Surrogate-model predictions

surrogate HSE06 predicts that arsenic replacing a hafnium atom next to carbon at an oxygen site in monoclinic HfO2 has a binding energy (positive if they attract) (As_Hf(+1) + C_O(+2) → As_Hf–C_O(+3)) of 2.84 eV.
ML-estimated HSE06 gives substitutional Mo on the In site in the first coordination shell of Mo on the In sublattice in bixbyite In2O3 a stabilization energy of the pair in Mo_In(+2) + Mo_In(+3) → Mo_In–Mo_In(+5) of -1.89 eV.
ML-estimated HSE06 predicts that the Cu interstitial immediately neighbouring P occupying one C site in diamond (C) has a fixed-charge binding energy for P_C(+1) + Cu_i(+1) → P_C–Cu_i(+2) of -1.3 eV.
ML-HSE06 gives I on O's site next to a vacancy of O in wurtzite BeO (space group P63mc) a binding energy with the Fermi level at the conduction band's bottom of 1.69 eV.
ML-predicted HSE06 predicts that a gallium atom occupying a silicon site paired with yttrium on the silicon site in silicon has a binding energy in the neutral charge state of 1.42 eV.
ML-predicted HSE06 predicts that Ge on Si's site next to interstitial Cu in quartz (SiO2) (space group P3221) has a binding energy evaluated at the valence band's top of 0.04 eV.
estimated HSE06 gives the In-on-Al substitution directly beside one Cr atom in an interstitial position in wurtzite AlN a binding energy for In_Al(0) + Cr_i(-1) → In_Al–Cr_i(-1) of 0.45 eV.
estimated HSE06 predicts that the 1NN complex of the Si_Ga substitutional defect with an interstitial Be atom in β-Ga2O3 has a binding energy (positive if they attract) (Si_Ga(+1) + Be_i(+2) → Si_Ga–Be_i(+3)) of -0.59 eV.